Estimates, from a fitted model

What's the ML-estimated transverse sound velocity of Ti0.2Hf0.8B2? It's 5.1 km/s. What's the ML-estimated transverse sound velocity of Mg2.99Pr0.01N2 [P-3m1]? It's 5.5 km/s.